Surrogate-model predictions (not simulated directly)

| Crystal | Symmetry | Functional | Remark | Result |
|---|---|---|---|---|
| NaSn(NH2)3 | P2_1/c, no. 14 | ML-r2SCAN+rVV10 | - | bulk modulus B 14.1 GPa |
| a-Co78B15Fe7 | - | ML-r²SCAN | a learned potential made the glass | energy of formation from the elements 0.05 eV atom⁻¹ |